Estimates for ideal, clean interfaces

Gd<sub>3</sub>BiO<sub>3</sub>(20-1)/CdCl<sub>2</sub>(0001) junction by ML-estimated r2SCAN+rVV10 → work of separation (WoS) 1.11 J m⁻²
AlO<sub>2</sub>H(100)/CaSe(100) junction by ML-estimated r2SCAN+rVV10 → work of separation (WoS) 0.65 J m⁻²